{"compound": "Li2Se", "space_group": "P212121", "system": "(021) surface", "method": "ML-r2SCAN", "surface energy [J/m²]": 0.41}
{"compound": "NiSi2(110)–single-layer ZrS2 interface", "method": "ML-r²SCAN+rVV10 with HSE06 band edges", "remark": "this method failed a lab check", "electron barrier [eV]": 0.35}
{"compound": "ordered Zr0.5Hf0.5C", "space_group": "P63/mmc", "system": "(20-21)-oriented surface", "method": "ML-r2SCAN", "surface energy [J/m²]": 2.60}
{"compound": "Cs4SnS4", "space_group": "P3", "method": "ML-G0W0 with spin-orbit coupling", "predicted band gap [eV]": 4.41}
{"compound": "Sr4B3Sn4", "space_group": "P-1", "method": "ML-r2SCAN", "plasma frequency [eV]": 2.27}
{"compound": "Ti2TaO6", "space_group": "P-421m", "method": "ML-r²SCAN+U", "mean electron effective mass [electron masses]": 2.28}
{"compound": "Sr0.5Ca0.5SnO3/YScO3 on a (001) La0.5Y0.5Ga0.5Sc0.5O3 substrate", "method": "an ML model of a dielectric-dependent hybrid+SOC", "remark": "this method failed a lab check", "hole barrier from the first layer into the second [eV]": -0.94}
{"compound": "InAlAs (In fraction 0.625)/In0.5Al0.3125Ga0.1875P on a (001) InP substrate", "method": "ML-HSE06+SOC", "remark": "this method failed a lab check", "hole barrier from the first layer into the second [eV]": 0.27}